Surrogate-model predictions

ML-HSE06 gives H at an interstitial site next to an Y atom occupying a Ge lattice site in rutile GeO2 (remark: shallow levels aren't counted) a transition level above valence band (+1/0) of 0.35 eV.
estimated HSE06 gives a W atom occupying an Y lattice site next to a Ge atom occupying an Y lattice site in cubic Y2O3 (remark: shallow levels aren't counted) a transition level above valence band (-1/-2) of 4.86 eV.
ML-HSE06 gives C at an interstitial site next to a Br atom occupying an O lattice site in baddeleyite-type HfO2 (remark: shallow levels aren't counted) a transition level above valence band (+5/+3) of 2.65 eV.
ML-HSE06 gives C at an interstitial site next to a C atom occupying a N lattice site in wurtzite GaN (remark: shallow levels aren't counted) a transition level above valence band (+2/+1) of 0.1 eV.
surrogate HSE06 predicts that B on Al's site next to a vacancy of O in alpha-Al2O3 in R-3c (remark: shallow levels aren't counted) has a transition level above valence band (-1/-2) of 7.03 eV.
estimated HSE06 gives interstitial C next to interstitial vanadium (V, which isn't a vacancy) in C in Fd-3m (remark: shallow levels aren't counted) a transition level above valence band (+2/+1) of 0.55 eV.
ML-HSE06 predicts that Cr at an interstitial site next to a Ti atom occupying an In lattice site in c-In2O3 (remark: shallow levels aren't counted) has a transition level above valence band (+2/+1) of 2.09 eV.
ML-HSE06 gives Sb on Zr's site next to interstitial Cr in monoclinic ZrO2 in P21/c (remark: shallow levels aren't counted) a transition level above valence band (+2/0) of 3.23 eV.
ML-predicted HSE06 predicts that F at an interstitial site next to a Li atom occupying a Si lattice site in low quartz (SiO2) (remark: shallow levels aren't counted) has a transition level above valence band (0/-1) of 2.59 eV.
surrogate HSE06 predicts that a Sr atom occupying a B lattice site next to a Ba atom occupying a B lattice site in zincblende BN (remark: shallow levels aren't counted) has a transition level above valence band (-1/-2) of 3.28 eV.
ML-HSE06 gives a P atom occupying a Ga lattice site next to a Be atom occupying a Ga lattice site in monoclinic Ga2O3 (remark: shallow levels aren't counted) a transition level above valence band (+2/+1) of 0.5 eV.
ML-HSE06 gives C on O's site next to interstitial Be in HfZrO4 in Pc (an ordered alloy) (remark: shallow levels aren't counted) a transition level above valence band (+8/+6) of 2.27 eV.